Estimates, from a fitted model

Columns: ML-estimated resistivity [μΩ cm]; ML-estimated Debye temperature [kelvin]; ML-estimated melting temperature [K]; ML-estimated heat of formation [eV atom⁻¹]; ML-estimated thermal conductivity [W/(m K)]
In$_{0.2}$Al$_{0.8}$B$_2$ is 7.6 736 1600 -0.08 110
Lu$_{0.5}$Tm$_{0.5}$ is 61 182 1800 -0.10 14.6
MnGaCu$_2$ is 17 300 1200 -0.12 47.5
Ti$_{0.5}$Yb$_{0.5}$H$_{1.96}$ is 90 380 1200 -0.59 5.6
V$_{0.97}$Nb$_{0.03}$ is 35 374 2100 -0.05 27.6
Cd$_2$As$_2$Ni$_7$ is 53 291 1200 -0.24 15.7
Pr$_2$Zn$_7$B$_3$ is 42 379 1300 -0.37 20.3
TiS$_{0.098}$O$_{0.882}$ is 140 608 2300 -2.7 5.3
Fe$_{0.6}$P$_{0.4}$ is 180 517 1400 -0.47 5.3
SbP is 80 253 920 -0.04 9.2
Sr0.08Ca0.92C6 is 42 571 2000 -0.07 42.3
strontium monocarbide is 79 240 1500 -0.17 4.82
CaGa$_2$Sn$_9$ is 43 194 620 -0.21 17.8
Na0.8Al0.98Ge1.2Ga0.014 (space group P4/nmm) is 340 278 900 -0.23 2.33
CeGe2Al4Pd is 57 342 1400 -0.61 15.8
lanthanum monoxide is 20 357 2700 -3.1 42.8
Ga$_2$Sb is 30 215 530 -0.08 29.3
Tm$_2$Si$_3$Pd$_6$ is 72 278 1600 -1.0 12.0
Hf$_3$NiC$_2$ is 63 375 2500 -0.8 17.8
C0.03Ti0.97Ni3 is 33 491 1700 -0.46 9.0
La3Co2B2N2.8324Cl0.0876 is 90 356 1800 -1.1 11.8
SrCo$_{1.32}$Sn$_{0.68}$As$_2$ is 100 248 1400 -0.63 7.7
NdAl4Ge2Rh is 58 375 1500 -0.67 16.1
LaGePt$_3$ is 69 229 1700 -1.0 12.0